Ca2MgIn2 (C2/c); ML-r2SCAN; absorptive part of the interband relative permittivity at 1.5 eV: 24.4
Sr2Ag5Zn12 (R-3m); ML-r2SCAN; absorptive part of the interband relative permittivity at 1.5 eV: 25.2
Ga4Co3 (I4/mmm); ML-r2SCAN; absorptive part of the interband relative permittivity at 1.5 eV: 19.3
Ba4RhAgZn2 (P-6m2); ML-r2SCAN+rVV10; absorptive part of the interband relative permittivity at 1.5 eV: 16.3
CaLu2AsS4 (P2/m); ML-r2SCAN; absorptive part of the interband relative permittivity at 1.5 eV: 2.62
Ag5PF5 (C2/m); ML-r2SCAN; absorptive part of the interband relative permittivity at 1.5 eV: 4.72
Pd8CuZn2 (C2/m); ML-r2SCAN; absorptive part of the interband relative permittivity at 1.5 eV: 28.8
Ga2IrHf (Amm2); ML-r2SCAN; absorptive part of the interband relative permittivity at 1.5 eV: 23.8